Neural-network predictions for possibly hypothetical materials:

Nb4GeS2P (space group Pm) / ML-r2SCAN / smallest principal value of unscreened ħω_p: 2.51 eV